Estimated by a model fitted to DFT

The F(O)–Se(O) center in monoclinic HfO2 (P21/c, #14) was studied in ML-HSE06, where its binding energy (energy cost of separating the pair) for (F(O)–Se(O)) (q = +3) formed from F(O) (q = +1) + Se(O) (q = +2) equals -0.13 eV.
Within surrogate HSE06, the Sc(Si)–W(Si) center in sinoite (Si2N2O) is found to have a binding energy (energy cost of separating the pair) for n-type limit, E_F = E_c of -0.89 eV.
Within surrogate HSE06, C on Al's site next to interstitial Cu in alpha-Al2O3 (R-3c) is found to have a binding energy (energy cost of separating the pair) for (C(Al)–Cu(i)) (q = +4) formed from C(Al) (q = +1) + Cu(i) (q = +3) of 0.3 eV.
A niobium dopant on a tungsten site neighboring vanadium in an interstitial position in 2H-WSe2 was studied in ML-predicted HSE06, where its binding energy (energy cost of separating the pair) for (Nb(W)–vanadium(i)) (q = 0) formed from Nb(W) (q = -1) + vanadium(i) (q = +1) equals 0.56 eV.
Oxygen in an interstitial position neighboring vanadium in an interstitial position in diamond-cubic Ge was studied in ML-HSE06, where its binding energy (energy cost of separating the pair) for (O(i)–vanadium(i)) (q = +1) formed from O(i) (q = 0) + vanadium(i) (q = +1) equals 0.68 eV.
The C(Y)–K(Y) center in cubic Y2O3 (Ia-3, #206) was studied in estimated HSE06, where its binding energy (energy cost of separating the pair) for (C(Y)–K(Y)) (q = +3) formed from C(Y) (q = +2) + K(Y) (q = +1) equals 1.43 eV.
Within surrogate HSE06, La on C's site next to interstitial N in 4H-SiC (P63mc) is found to have a binding energy (energy cost of separating the pair) for (La(C)–N(i)) (q = +3) formed from La(C) (q = +2) + N(i) (q = +1) of 1.08 eV.
Within surrogate HSE06, Ba on Ga's site next to interstitial Ni in β-Ga2O3 (C2/m) is found to have a binding energy (energy cost of separating the pair) for neutral pair from neutral constituents of 2.74 eV.
The Na(Si)–P(Si) center in zinc-blende Si0.5Ge0.5 (alloy with ordered site occupancy) was studied in ML-HSE06, where its binding energy (energy cost of separating the pair) for neutral pair from neutral constituents equals 1.38 eV.
Within estimated HSE06, the Ga(Mo)–Nb(Mo) center in molybdenite (MoS2) (P63/mmc, #194) is found to have a binding energy (energy cost of separating the pair) for p-type limit, E_F = E_v of 0.16 eV.
The Hf(Ga)–H(i) center in wurtzite GaN was studied in surrogate HSE06, where its binding energy (energy cost of separating the pair) for (Hf(Ga)–H(i)) (q = 0) formed from Hf(Ga) (q = +1) + H(i) (q = -1) equals 1.19 eV.
The Sb(Si)–Li(i) center in diamond cubic Si (Fd-3m, #227) was studied in ML-estimated HSE06, where its binding energy (energy cost of separating the pair) for (Sb(Si)–Li(i)) (q = 0) formed from Sb(Si) (q = +1) + Li(i) (q = +1) + 2 e⁻ equals -0.1 eV.
Sodium in an interstitial position neighboring vanadium in an interstitial position in zinc-blende GaAs was studied in surrogate HSE06, where its binding energy (energy cost of separating the pair) for (Na(i)–vanadium(i)) (q = 0) formed from Na(i) (q = +1) + vanadium(i) (q = 0) + e⁻ equals 0.34 eV.
Within surrogate HSE06, Mn on La's site next to interstitial La in hexagonal La2O3 (P-3m1) is found to have a binding energy (energy cost of separating the pair) for (Mn(La)–La(i)) (q = -1) formed from Mn(La) (q = -2) + La(i) (q = +1) of 1.98 eV.
The Vac(As)–Vac(As) center in CuAu-I ordered In0.5Ga0.5As (P-4m2, #115) (alloy with ordered site occupancy) was studied in ML-predicted HSE06, where its binding energy (energy cost of separating the pair) for (Vac(As)–Vac(As)) (q = +1) formed from Vac(As) (q = +1) + Vac(As) (q = +1) + e⁻ equals 0.15 eV.
The Cu(i)–K(i) center in α-quartz SiO2 was studied in ML-predicted HSE06, where its binding energy (energy cost of separating the pair) for neutral pair from neutral constituents equals 4.17 eV.